Properties predicted by machine learning (not calculations).

Task: estimate the ML-r2SCAN meta-GGA result for ZrGePd4 in #139.
Answer: vibrational free energy F_vib at T = 1000 K -427 meV per atom

Q: What does ML-r2SCAN meta-GGA give for Nd6ZnGa3NO13 in #2?
A: The effective longitudinal optical phonon frequency is 58.2 meV.

Q: What does ML-r2SCAN+rVV10 give for Ce2VTe2SeS2 in R3m?
A: The centroid of the phonon DOS is 150 cm⁻¹.

Q: What does ML-r2SCAN meta-GGA give for Ru2PtGa4 in C2/m?
A: The B is 159 GPa.

Q: What does ML-r2SCAN+U and HSE06 give for YNi(SO4)(OH)3 in Pnma?
A: The largest ωLO among the polar modes is 3762 cm⁻¹.

Q: What does ML-r2SCAN meta-GGA give for Sc2Rh5B2As in #127?
A: The elastic constant C11 is 330 GPa.

Q: What does ML-r2SCAN meta-GGA give for Zr5Cu4Mn in P4/mmm?
A: The bare intraband plasma frequency ħω_p is 3.80 eV.

Task: estimate the ML-r2SCAN meta-GGA result for Sr3P2Si2 in #71.
Answer: elastic constant C66 35.0 GPa